Approximate values from a learned model for known or invented materials (not calculations).

With ML-r2SCAN+U and HSE06, we obtain for Mg3Zn3Cl4F8 (space group Pnc2) a maximum g33 over all directions of 32 mV m/N.
With ML-r2SCAN, we obtain for the dysprosium vanadium oxide Dy2V4O13 (space group C2221) a maximum g33 over all directions of 3 mV m/N.
With ML-r2SCAN, we obtain for HgGa4P4S (space group R3m) a maximum g33 over all directions of 17 mV m/N.
With ML-r2SCAN+rVV10 and r2SCAN, we obtain for Ba2OTe (space group Pmn21) a maximum g33 over all directions of 143 mV m/N.
With ML-r2SCAN+U and HSE06, we obtain for WNF3 (space group P212121) a maximum g33 over all directions of 78 mV m/N.
With ML-r2SCAN, we obtain for the lanthanum aluminum nitride LaAlN2 (space group Pmc21) a maximum g33 over all directions of 74 mV m/N.
Calculations on KRhSiS4 (space group P212121) with ML-r2SCAN+rVV10 and r2SCAN yield a maximum g33 over all directions of 17 mV m/N.
Calculations on Sb2As2WSe2S2 (space group P1) with ML-r2SCAN+rVV10 and r2SCAN yield a maximum g33 over all directions of 41 mV m/N.
With ML-r2SCAN, we obtain for Ag2MgSiSe2S2 (space group Cm) a maximum g33 over all directions of 98 mV m/N.
Calculations on Mg2AsN3 (space group Cmc21) with ML-r2SCAN yield a maximum g33 over all directions of 121 mV m/N.
With ML-r2SCAN+rVV10 and r2SCAN, we obtain for BiAlTe3 (space group Cc) a maximum g33 over all directions of 155 mV m/N.
Calculations on SeHf(SO4)3 (space group R3c) with ML-r2SCAN+U and HSE06 yield a maximum g33 over all directions of 97 mV m/N.
Calculations on Fr9Na6Br5O15 (space group I4cm) with ML-r2SCAN yield a maximum g33 over all directions of 42 mV m/N.
Calculations on PtOF3 (space group P212121) with ML-r2SCAN+U and HSE06 yield a maximum g33 over all directions of 21 mV m/N.
With ML-r2SCAN, we obtain for Al5As3S3 (space group Pmm2) a maximum g33 over all directions of 42 mV m/N.
Calculations on Ba5Ga4Te4Se7 (space group Imm2) with ML-r2SCAN+rVV10 and r2SCAN yield a maximum g33 over all directions of 46 mV m/N.
Calculations on Mg4BeTe5 (space group I-4m2) with ML-r2SCAN yield a maximum g33 over all directions of 37 mV m/N.
With ML-r2SCAN+rVV10 and r2SCAN, we obtain for the calcium yttrium aluminum sulfide Ca2YAlS5 (space group Cmc21) a maximum g33 over all directions of 82 mV m/N.
Calculations on BaCo(AsO3)F2 (space group P63) with ML-r2SCAN+U and HSE06 yield a maximum g33 over all directions of 89 mV m/N.
Calculations on Ti3Pd4Bi4 intermetallic (space group I-42m) with ML-r2SCAN yield a maximum g33 over all directions of 15 mV m/N.
With ML-r2SCAN, we obtain for the indium gallium phosphide InGa2P3 (space group Cc) a maximum g33 over all directions of 8 mV m/N.
With ML-r2SCAN, we obtain for LiCuAl2S4 (space group I-42m) a maximum g33 over all directions of 24 mV m/N.
With ML-r2SCAN+U and HSE06, we obtain for Te2VO4 (space group Fdd2) a maximum g33 over all directions of 212 mV m/N.
Calculations on CuGaGeO4 (space group I-4) with ML-r2SCAN yield a maximum g33 over all directions of 90 mV m/N.
Calculations on the zinc copper fluoride Zn2CuF6 (space group R3) with ML-r2SCAN+U and HSE06 yield a maximum g33 over all directions of 69 mV m/N.
Calculations on BiCu2SbS4 (space group Cm) with ML-r2SCAN+rVV10 and r2SCAN yield a maximum g33 over all directions of 110 mV m/N.
With ML-r2SCAN+rVV10 and r2SCAN, we obtain for BiAgTeSe (space group P21) a maximum g33 over all directions of 95 mV m/N.
Calculations on Y2P4O13 (space group C2221) with ML-r2SCAN yield a maximum g33 over all directions of 4 mV m/N.
Calculations on RaHfSi3O9 (space group P-6c2) with ML-r2SCAN yield a maximum g33 over all directions of 17 mV m/N.
Calculations on åkermanite (dicalcium magnesium disilicate) with ML-r2SCAN yield a maximum g33 over all directions of 15 mV m/N.
With ML-r2SCAN, we obtain for Ag2ZnSiTe2S2 (space group C2) a maximum g33 over all directions of 52 mV m/N.
With ML-r2SCAN+U and HSE06, we obtain for HfTi6Mn5Se3O28 (space group R3c) a maximum g33 over all directions of 36 mV m/N.